Estimates for ideal, clean interfaces

1. film of orthorhombic ZrO2(100) on cubic SrCl2(110): estimated r²SCAN+rVV10 interface separation energy 0.68 J/m^2
2. film of hexagonal ScB2(11-20) on tetragonal MgH2(101): estimated r²SCAN+rVV10 (remark: this method failed a lab check: work of separation) interface separation energy 1.95 J/m^2
3. film of cubic Ag(100) on cubic HfIr3(111): estimated r²SCAN+rVV10 interface separation energy 3.04 J/m^2
4. Ta3N5(011) (pseudobrookite structure) covered by Ce(001): estimated r²SCAN+rVV10 (remark: this method failed its lab check) work of interfacial separation per unit area 2.95 J/m^2
5. film of trigonal SrZn2P2(0001) on trigonal La2O3(01-11): estimated r²SCAN+rVV10 interface separation energy 1.07 J/m^2
6. film of cubic Xe(110) on orthorhombic MgB7(011): estimated r²SCAN+rVV10 interface separation energy 0.26 J/m^2
7. HfC(001) (rock salt structure) covered by Cu(001): estimated r²SCAN+rVV10 (remark: this method has passed no lab check, and failed one on pairs that react) work of interfacial separation per unit area 2.49 J/m^2
8. film of tetragonal Nb5Si3(110) on cubic V3Sb(110): estimated r²SCAN+rVV10 interface separation energy 5.05 J/m^2
9. film of cubic LaCd(110) on hexagonal MoS2(0001): estimated r²SCAN+rVV10 (remark: this method failed a lab check: work of separation) interface separation energy 1.23 J/m^2
10. Si2N2O(110) (sinoite structure) covered by Mg(0001): estimated r²SCAN+rVV10 (remark: this method failed its lab check) work of interfacial separation per unit area 1.61 J/m^2
11. film of tetragonal Mo2N(001) on rhombohedral KLaS2(10-11): estimated r²SCAN+rVV10 (remark: this method failed a lab check: work of separation) interface separation energy 1.08 J/m^2
12. film of cubic TaIr3(100) on rhombohedral Bi4Se3(0001): estimated r²SCAN+rVV10 interface separation energy 2.51 J/m^2